crystal, symmetry, method, distance to the next valence band [eV]
Sc3K3TeS8, R-3m, ML-DFT-r2SCAN, 0.666
C14H12ClNO2, P-1, ML-r2SCAN+rVV10, 0.040
H26C23Br2O5, P1, ML-r2SCAN+rVV10, 0.158
Ga2Zn2CaN2O12, P2/m, ML-DFT-r2SCAN, 0.005
Ag3KCs2As2, R-3m, ML-r2SCAN+rVV10, 0.000
BiBeCs2H, P21/m, ML-r2SCAN+rVV10, 0.033
Rb4BrClF2, Imma, ML-r2SCAN+rVV10, 0.003
CsScF4, Cmcm, ML-DFT-r2SCAN, 0.002
C12H7Cl2VO6, Pc, ML-r2SCAN+rVV10, 0.001
AuKAs2, C2/c, ML-DFT-r2SCAN, 0.697
C3H4OSe2S, P-1, ML-r2SCAN+rVV10, 0.108
BaLi3As2, Immm, ML-r2SCAN+rVV10, 0.195